Machine-learning estimates, not calculations

wurtzite ZnO (P63mc), Mg on Zn's site next to N on O's site by ML-DFT-HSE06 => binding energy E_b for Mg_Zn⁰ + N_O⁰ -> (Mg_Zn-N_O)⁰ (energy cost of separating the pair) 0.01 eV
ZnGaInO4 (P2/m, monoclinic), Sr_Ga-Re_In complex, chemically ordered alloy by estimated DFT-HSE06 => binding energy E_b for Re_In²⁺ + Sr_Ga⁻ -> (Re_In-Sr_Ga)⁺ (energy cost of separating the pair) 0.7 eV
4H-SiC, Pd_Si-Cl_C complex by ML-estimated DFT-HSE06 => binding energy E_b for Cl_C⁺ + Pd_Si²⁻ -> (Cl_C-Pd_Si)⁻ (energy cost of separating the pair) 2.61 eV
α-Al2O3 (R-3c, rhombohedral), W_Al-Ge_Al complex by ML-estimated DFT-HSE06 (remark: shallow levels aren't counted) => E(0/−) - E_VBM 5.69 eV